Estimates for ideal, clean interfaces

At the surrogate r2SCAN+rVV10 level, a cubic AcH₂(111)/tetragonal Ti₂N(110) junction shows a work of separation of 2.02 J/m².
According to surrogate r2SCAN+rVV10, a monoclinic TaTe₂(20-1)/β-Ta₂N(10-10) junction has a work of separation of 1.55 J/m².
According to surrogate r2SCAN+rVV10, a hexagonal Zr₅Si₃(10-10)/antifluorite Ir₂P(110) junction has a work of separation of 4.55 J/m².
According to surrogate r2SCAN+rVV10, a tetragonal Ba₂OTe(001)/cubic Cs₂SnCl₆(100) junction has a work of separation of 0.21 J/m².